Values estimated by a neural network for materials that may not exist.

[ML-DFT (r2SCAN)] K1 Mo3 O8 Y1 [R-3m]: εs = 15